Estimates, from a fitted model

For each compound: ML-estimated volume per atom [Å³ per atom]; ML-estimated formation enthalpy [eV/atom]
Ba3U2Sb1.2As2.8O19: 16.04, -2.54
Br1 Cs1 Nb6 O18 U1: 15.35, -2.86
Ag1 As4 Pr1 Th2: 24.1, -1.27
Dy2U2S9: 21.2, -1.79
Th3Ni3Sb4: 22.0, -0.98
Th5Mg4Rh2: 25.8, -0.42
UAgAu5O11F: 14.18, -0.88
Er2CuU2S2O14: 13.82, -2.72
K3ThAlAg3F13: 15.53, -2.96
F9 Na5 Th1: 13.48, -3.52
I2 K2 Mn1 O12 U1: 15.90, -1.62
Cs2ThW3O12: 16.18, -2.63
Ba2 Na2 O2 Se4 U1: 25.2, -2.18
Np1 V3: 16.11, -0.05
O6 Pt3 Tl2 U1: 15.69, -1.39
Np1 Tl3: 25.8, -0.17
H4 Mn1 N4 O6 Th4: 12.13, -2.27
Np1 Rb1 S3 Tl1: 28.5, -1.45
I6 Li2 Pu1: 35.6, -1.33
UH6C2Se2NS8: 18.60, -0.33
orthorhombic Ge1 H4 O10 U2 (Fddd): 12.84, -2.24
PuGa2Au2: 19.65, -0.56
H6 N5 O6 U1: 11.01, -0.82